Estimates, from a fitted model

Columns: ML-estimated minimum direct gap [eV]; ML-estimated average atomic volume [Å³]; ML-estimated formation enthalpy [eV/atom]
Sn₀.₉In₀.₁Se (tin indium selenide) = 0.8 27.2 -0.44
Si₀.₀₁₄₇Ga₀.₀₄₄₂Ge₀.₉₂₆Sn₀.₀₁₅ = 0.74 22.7 0.01
P₄Ge₄Fe = 1.0 17.46 -0.22
P4O5 = 5.8 15.41 -1.92
Rb₂FeN₂ (rubidium iron nitride) = 1.4 21.5 -0.28